Estimates from a network trained on simulations for possibly hypothetical materials:

Q: What does ML-r²SCANh give for TaGa2O5 (space group Pmc2_1)?
A: The estimated energy gap is 3.3 eV.

Task: estimate the ML-r2SCAN meta-GGA result for KLa(CN2)2 (space group I422).
Answer: electron band mass 1.6 mₑ

Task: estimate the ML-r2SCAN meta-GGA result for (Ra,Ba)O_x-inserted amorphous SiO2/HfO2 (inserted cations: 75% Ra, 25% Ba) (remark: a learned potential made the glass; this method failed a lab check; the HfO2 is largely crystalline).
Answer: ΔV_th -1.22 V

Task: estimate the ML-r²SCAN+rVV10 with HSE06 band edges result for a film of Ca4As2O(001) on CaPdF6(01-12).
Answer: valence-band offset (Ca4As2O minus CaPdF6) 3.4 eV

Task: estimate the ML-r²SCANh result for SnMgK2TeSeS2 (space group Cc).
Answer: static dielectric constant κ 8

Task: estimate the ML-HSE06 hybrid DFT result for Zr12S23 (space group I-4m2).
Answer: estimated energy gap 0.0 eV

Q: What does ML-r²SCAN+rVV10 give for amorphous Y17.4Al14.7Si6.6O61.3 (remark: a learned potential made the glass)?
A: The formation energy per atom is -3.5 eV atom⁻¹.

Task: estimate the ML-r²SCAN+rVV10 with HSE06 band edges result for a film of AgGaS2(101) on Cu2ZnGeTe4(100).
Answer: valence-band offset (AgGaS2 minus Cu2ZnGeTe4) -1.2 eV

Q: What does ML-r²SCAN+U give for TiAl2MnO6 (space group R3) (remark: without LO-TO splitting)?
A: The highest optical phonon frequency at Γ is 735 1/cm.

Task: estimate the ML-r²SCAN with HSE06 band edges result for Cl on O's site in Y2Mo4O15 (space group P21/c) (remark: further charges may be stable).
Answer: E(+1/0) - E_VBM 3.6 eV

Q: What does ML-r2SCAN meta-GGA give for a neutral Pt vacancy in DyPt2Ga (space group Pnma) (Pt-rich)?
A: The E_form is 1.9 eV.

Task: estimate the ML-HSE06 hybrid DFT result for calcium metastannate(011) (space group Cmcm) (from the bulk band edges).
Answer: VBM depth below vacuum 8.4 eV

Q: What does ML-r2SCAN meta-GGA give for a pair of Sr_Ga and Ga_Sr antisite defects in Ga2Sr3N4 (space group C2/c) (charge: 0)?
A: The formation energy of a close antisite pair is 3.9 eV.

Task: estimate the ML-r2SCAN meta-GGA result for ordered Mg2.5Zn0.5Sb2 (space group P3m1).
Answer: G 18 GPa

Q: What does ML-r2SCAN meta-GGA give for La2ScCuGe2Bi6 (space group Cmcm)?
A: The E_form is -0.5 eV atom⁻¹.

Q: What does ML-r2SCAN meta-GGA give for lanthanum in platinum at 550 K?
A: The intergranular segregation free energy is -1.4 eV.

Task: estimate the ML-r²SCAN+rVV10 result for Mg2HoS3 (space group P-3m1) (remark: 4f levels left out).
Answer: estimated energy gap 0.0 eV

Q: What does ML-HSE06 hybrid DFT give for CaBaO3 (space group P-3c1)?
A: The estimated energy gap is 4.4 eV.

Task: estimate the ML-r²SCAN with hybrid band edges result for the amorphous Tb0.7Si0.3O1.65/Si interface (remark: a learned potential made the glass; this method failed a lab check; 4f levels left out).
Answer: CBO (Tb0.7Si0.3O1.65 minus Si) 2.0 eV

Q: What does ML-r2SCAN meta-GGA give for amorphous potassium-silicon-tellurium-selenium (23 at.% K, 26 at.% Si, 22 at.% Te and 29 at.% Se) (remark: a learned potential made the glass)?
A: The zero-frequency dielectric constant is 9.

Task: estimate the ML-r2SCAN meta-GGA result for SnMgAgZr (space group Pmmm).
Answer: estimated energy gap 0.0 eV

Task: estimate the ML-HSE06 hybrid DFT result for Sr3MgSe12O32 (space group C2/m).
Answer: estimated energy gap 4.3 eV

Q: What does ML-r²SCAN+rVV10 give for Bi3Se4(0001)/LiZnP(110) (remark: this method failed a lab check)?
A: The interfacial work of separation is 0.5 J/m².

Task: estimate the ML-r2SCAN meta-GGA result for InAg12SnAu2 (space group I-4m2).
Answer: estimated energy gap 0.0 eV